Surrogate-model predictions

According to ML-estimated HSE06, the C_O-Ge_i complex in α-quartz GeO2 [P3121] has a complex binding energy, C_O(0) + Ge_i(+1) → C_O–Ge_i(+1) of 4.15 eV. At the ML-predicted HSE06 level, Al occupying one Zr site as a nearest neighbour of K substituting for Zr in Hf0.5Zr0.5O2 in hafnia's polar orthorhombic form, with Hf and Zr in alternate (001) planes shows an association energy for Al_Zr(-1) + K_Zr(-3) → Al_Zr–K_Zr(-4) of 0.23 eV.